Surrogate-model predictions

Crystal; Symmetry; Case; Method; Migration barrier [eV]
zinc telluride (ZnTe); -; diffusion of the Ga_Te-V_Te complex, q = +2; ML-estimated r2SCAN meta-GGA; 1.42
SiC; P63mc; He migration by the interstitial mechanism, 4H, charge +2; estimated r2SCAN meta-GGA; 2.09
tetragonal zirconium(IV) oxide; No. 137; interstitial B diffusion, q = -1; estimated r2SCAN meta-GGA; 1.49
indium monophosphide (InP); -; interstitial Mo diffusion, q = +2; ML-predicted r2SCAN meta-GGA; 1.22